Q: What does ML-DFT (r2SCAN) give for FeCo4CuSe8 [F-43m] (temperature: 300)?
A: The κ_L (avg., isotopically pure, 300 K, r2SCAN-BTE) is 12.9 W m-1 K-1.

Q: What does ML-DFT (r2SCAN) give for USc2O6 [Pm] (temperature: 300)?
A: The κ_L (avg., isotopically pure, 300 K, r2SCAN-BTE) is 4.5 W m-1 K-1.

Q: What does ML-DFT (r2SCAN) give for lead barysilite (Pb3Si2O7) (temperature: 300)?
A: The κ_L (avg., isotopically pure, 300 K, r2SCAN-BTE) is 0.87 W m-1 K-1.

Q: What does ML-r²SCAN+U give for MoCrAlO6 [P42nm] (at 300 K)?
A: The monoisotopic lattice thermal conductivity is 15.0 W m-1 K-1.

Q: What does ML-r²SCAN+rVV10 give for BiBeCs4As [P21/m] (temperature: 300)?
A: The κ_L (avg., isotopically pure, 300 K, r2SCAN-BTE) is 0.38 W m-1 K-1.

Task: estimate the ML-DFT (r2SCAN) result for BaRb4Si2S4O3 [P4/nmm] (at 300 K).
Answer: monoisotopic lattice thermal conductivity 0.86 W m-1 K-1

Task: estimate the ML-DFT (r2SCAN) result for BaZn2B2O6 [P212121] (at 300 K).
Answer: monoisotopic lattice thermal conductivity 1.03 W m-1 K-1

Task: estimate the ML-DFT (r2SCAN) result for orthorhombic perovskite GaGdO3 (at 300 K).
Answer: monoisotopic lattice thermal conductivity 6.7 W m-1 K-1

Q: What does ML-r²SCAN+rVV10 give for AlNaSe2 [Pna21] (at 300 K)?
A: The monoisotopic lattice thermal conductivity is 1.64 W m-1 K-1.

Q: What does ML-DFT (r2SCAN) give for Cu3Sc2Ce6Cs3Te13Se2 [Cmcm] (at 300 K)?
A: The monoisotopic lattice thermal conductivity is 0.90 W m-1 K-1.

Task: estimate the ML-DFT (r2SCAN) result for CaLiAsO4 [Pnma].
Answer: κ_L (avg., isotopically pure, 300 K, r2SCAN-BTE) 2.65 W m-1 K-1

Q: What does ML-DFT (r2SCAN) give for PrHo3W9Se6S18 [P-1] (at 300 K)?
A: The monoisotopic lattice thermal conductivity is 4.0 W m-1 K-1.

Task: estimate the ML-DFT (r2SCAN) result for Ca4SeO3 [P2/c] (at 300 K).
Answer: monoisotopic lattice thermal conductivity 6.5 W m-1 K-1

Task: estimate the ML-DFT (r2SCAN) result for Sn5Zn4Mn6S20 [Pca21] (at 300 K).
Answer: monoisotopic lattice thermal conductivity 2.18 W m-1 K-1

Task: estimate the ML-DFT (r2SCAN) result for SrBON [Pca21].
Answer: κ_L (avg., isotopically pure, 300 K, r2SCAN-BTE) 3.5 W m-1 K-1

Task: estimate the ML-DFT (r2SCAN) result for PbZn2O4 [P2/c].
Answer: κ_L (avg., isotopically pure, 300 K, r2SCAN-BTE) 6.8 W m-1 K-1

Task: estimate the ML-DFT (r2SCAN) result for Al6Cd4O12Se [I-43m].
Answer: κ_L (avg., isotopically pure, 300 K, r2SCAN-BTE) 7.8 W m-1 K-1

Q: What does ML-DFT (r2SCAN) give for GaZn2BeAg3SiTe8 [P-4] (temperature: 300)?
A: The κ_L (avg., isotopically pure, 300 K, r2SCAN-BTE) is 2.08 W m-1 K-1.

Q: What does ML-DFT (r2SCAN) give for Ba3B4O9 [Pm]?
A: The κ_L (avg., isotopically pure, 300 K, r2SCAN-BTE) is 1.15 W m-1 K-1.

Q: What does ML-DFT (r2SCAN) give for UCsPo2 [P63/mmc] (at 300 K)?
A: The monoisotopic lattice thermal conductivity is 1.55 W m-1 K-1.

Task: estimate the ML-DFT (r2SCAN) result for GaAgO2 [R-3m] (at 300 K).
Answer: monoisotopic lattice thermal conductivity 23.8 W m-1 K-1

Task: estimate the ML-DFT (r2SCAN) result for GaZn2HgNa3SiTe8 [P-4] (temperature: 300).
Answer: κ_L (avg., isotopically pure, 300 K, r2SCAN-BTE) 0.47 W m-1 K-1

Q: What does ML-r²SCAN+rVV10 give for NbCsO3 [R-3]?
A: The κ_L (avg., isotopically pure, 300 K, r2SCAN-BTE) is 2.31 W m-1 K-1.

Task: estimate the ML-DFT (r2SCAN) result for BiLaLiNaTe [C2/m].
Answer: κ_L (avg., isotopically pure, 300 K, r2SCAN-BTE) 1.89 W m-1 K-1

Q: What does ML-r²SCAN+rVV10 give for In2MgSe3S [P-1] (at 300 K)?
A: The monoisotopic lattice thermal conductivity is 3.3 W m-1 K-1.

Q: What does ML-r²SCAN+U give for Sr2Ca2NbCoO8 [P-4m2] (at 300 K)?
A: The monoisotopic lattice thermal conductivity is 3.6 W m-1 K-1.

Task: estimate the ML-DFT (r2SCAN) result for PdNa2P2O7 [C2/c] (at 300 K).
Answer: monoisotopic lattice thermal conductivity 2.07 W m-1 K-1

Task: estimate the ML-DFT (r2SCAN) result for V2ThCaO8 [I-4m2] (at 300 K).
Answer: monoisotopic lattice thermal conductivity 4.9 W m-1 K-1

Task: estimate the ML-r²SCAN+rVV10 result for Bi3CuGeSe7 [P63].
Answer: κ_L (avg., isotopically pure, 300 K, r2SCAN-BTE) 0.70 W m-1 K-1

Q: What does ML-r²SCAN+rVV10 give for CdGaAlTe4 [P21212]?
A: The κ_L (avg., isotopically pure, 300 K, r2SCAN-BTE) is 3.23 W m-1 K-1.

Q: What does ML-r²SCAN+rVV10 give for BaCaSrTe3 [I4mm] (temperature: 300)?
A: The κ_L (avg., isotopically pure, 300 K, r2SCAN-BTE) is 3.5 W m-1 K-1.

Task: estimate the ML-DFT (r2SCAN) result for BeLi5NaTe4 [C2/c] (temperature: 300).
Answer: κ_L (avg., isotopically pure, 300 K, r2SCAN-BTE) 1.10 W m-1 K-1